# ML estimates for materials that may not exist

monoclinic Sr<sub>13</sub>P<sub>2</sub>Au<sub>2</sub>N<sub>5</sub> (C2/m, No. 12) by ML-DFT (r2SCAN) → electrical resistivity at 300 K 109 μΩ-cm
(101) orthorhombic GaBeSiP<sub>3</sub> surface (P222, No. 16), from the bulk band edges by ML-hybrid DFT (HSE06) → ionization potential 5.62 eV
amorphous Si52B40Ta8 oxide by ML-r2SCAN+rVV10 (remark: a learned potential made the glass) → density ρ 2.54 g/cm3
Na2Mo2O7 (Pnma) by ML-DFT (r2SCAN) → ε<sub>inf</sub> 3.38
LaScO<sub>3</sub>(001) covered by Mo(110) by ML-r2SCAN+rVV10 with HSE06 band edges → Φ<sub>Bn</sub> 1.69 eV
AlGaN<sub>2</sub>(0001) covered by ZrC by ML-r2SCAN with HSE06 band edges (remark: this method failed a lab check) → Φ<sub>Bn</sub> 1.61 eV
amorphous Ge33S32Te35 by ML-r2SCAN with HSE06's shift (remark: a learned potential made the glass; this method failed a lab check) → estimated E<sub>Tauc</sub> 0.84 eV
monoclinic BaSi<sub>7</sub>N<sub>10</sub> (Pc, No. 7), praseodymium dopant on a barium site (Pr<sub>Ba</sub>) by ML-hybrid DFT (HSE06) (remark: further charges may be stable; 4f levels left out) → (+/0) donor level above the valence band 3.93 eV
tetragonal Rh<sub>2</sub>MgY<sub>2</sub> (P4/mbm, No. 127) by ML-DFT (r2SCAN) → electrical resistivity at 300 K 37.1 μΩ-cm
NaRuH2Cl8 (C2/m, no. 12) by ML-r2SCAN+rVV10 → m<sub>h</sub>* 2.59 m0
orthorhombic Mn<sub>2</sub>Y<sub>2</sub>Se<sub>5</sub> (Ima2, No. 46) by ML-r2SCAN+rVV10 → m<sub>h</sub>* 0.81 m0
monoclinic InMn<sub>2</sub>KBr<sub>6</sub> (C2/c, No. 15) by ML-r2SCAN+U → shear modulus 4.85 GPa
tetragonal Zn<sub>5</sub>PtPd<sub>4</sub> (P4/mmm, No. 123) by ML-DFT (r2SCAN) → formation energy per atom -0.59 eV/atom
a-S-Se-Si (14 at.% Se and 3 at.% Si, balance S) by ML-r2SCAN with HSE06's shift (remark: a learned potential made the glass; this method failed a lab check) → estimated E<sub>Tauc</sub> 2.27 eV
Ag(111)/monolayer α-In<sub>2</sub>Se<sub>3</sub> (tetrahedral In down) by ML-r2SCAN+rVV10 with HSE06 band edges (remark: this method failed a lab check) → Φ<sub>Bn</sub> 0.17 eV
β-La<sub>2</sub>O<sub>3</sub>/β-Al<sub>1.25</sub>In<sub>0.25</sub>Ga<sub>0.5</sub>O<sub>3</sub> heterostructure on a (010) β-In<sub>0.25</sub>Ga<sub>1.75</sub>O<sub>3</sub> substrate by an ML model of a dielectric-dependent hybrid + SOC (remark: this method failed a lab check) → VBM of β-La<sub>2</sub>O<sub>3</sub> relative to β-Al<sub>1.25</sub>In<sub>0.25</sub>Ga<sub>0.5</sub>O<sub>3</sub> 0.28 eV
(010) orthorhombic PtY<sub>2</sub>Se surface (Cmcm, No. 63) by ML-DFT (r2SCAN) → WF 3.02 eV
monoclinic C<sub>10</sub>H<sub>11</sub>BrO (P2<sub>1</sub>, No. 4), phosphorus dopant on a carbon site (P<sub>C</sub>) by ML-r2SCAN+rVV10 with HSE06 band edges (remark: further charges may be stable) → (+/0) donor level above the valence band 1.44 eV
YIn on In2AsP(110) by ML-r2SCAN with HSE06 band edges (remark: this method failed a lab check) → Φ<sub>Bn</sub> -0.25 eV
La2PrTmCr2Se9 (Pmn21) by ML-DFT (r2SCAN) → bulk modulus B<sub>0</sub> 72 GPa
monoclinic SnPdCa<sub>2</sub>O<sub>6</sub> (P2<sub>1</sub>/c, No. 14) by ML-DFT (r2SCAN) → average electron effective mass 1.35 m0
a-(Si<sub>0.66</sub>Hf<sub>0.34</sub>)O<sub>2</sub> by ML-r2SCAN+rVV10 (remark: a learned potential made the glass) → density ρ 4.33 g/cm3
ZrMn3Ni12 (P4/mmm) by ML-hybrid DFT (HSE06) → estimated bandgap 0.00 eV
orthorhombic CaNb<sub>2</sub>O<sub>6</sub> (calcium metaniobate) (Pnma, No. 62), oxygen vacancy (V<sub>O</sub>) by ML-hybrid DFT (HSE06) (remark: further charges may be stable) → (+/0) donor level above the valence band 4.30 eV